Estimates, from a fitted model

Columns: ML-estimated elastic stiffness c_11 [GPa]; ML-estimated Young's modulus [GPa]; ML-estimated enthalpy of formation [eV/atom]; ML-estimated θ_D [kelvin]
cubic Ce$_{0.92}$Sm$_{0.08}$B$_{5.87}$ (Pm-3m, #221) | 461, 274, -0.55, 670
NiH$_2$ | 222, 158, 0.01, 590
RuNbTi | 313, 204, -0.43, 370
NdMn$_2$ | 92, 69, -0.04, 230
LiCe | 28.0, 25.5, 0.03, 180
Ne$_{0.4}$Tm$_{0.6}$ | 72, 53, -0.69, 170
Cs$_3$HfNi$_3$Cl$_{13}$ | 34.8, 25.0, -1.72, 180
Ta$_3$Ga$_2$ | 339, 264, -0.29, 330
FeAlO$_2$ | 282, 214, -2.45, 620
Fe$_{0.85}$Ni$_{0.15}$ | 200, 181, 0.00, 430
Ir$_{0.99}$Os$_{0.01}$ | 579, 523, 0.02, 410
Y0.8Ti0.2 | 80, 64, -0.05, 250
Mg$_2$Nb$_4$Hg$_6$Sb$_2$O$_{23}$ | 201, 126, -1.92, 320
NbP$_{12}$ | 121, 76, -0.21, 360
cubic Cu$_{0.71}$Au$_{0.29}$ (Fm-3m, #225) | 186, 125, -0.06, 270
Cs$_2$LiBiCl$_6$ | 33.6, 26.2, -1.77, 170